| formula | symmetry | theory | estimated band gap [eV] |
|---|---|---|---|
| HfTiO4 | C2 | ML-r²SCAN | 3.23 |
| TaZn | Cmme | ML-r²SCAN | 0.00 |
| SrYGa | #129 | ML-r²SCAN | 0.00 |
| Hf4Ni3 | #12 | ML-r²SCAN+rVV10 | 0.00 |
| Sc4N3F2 | #12 | ML-r²SCAN | 0.00 |
| La2ScInPt7 | #6 | ML-r²SCAN | 0.00 |
| Y7Fe49Ni8 | #189 | ML-r²SCAN | 0.00 |
| TaNbCrRh | #216 | ML-r²SCAN | 0.00 |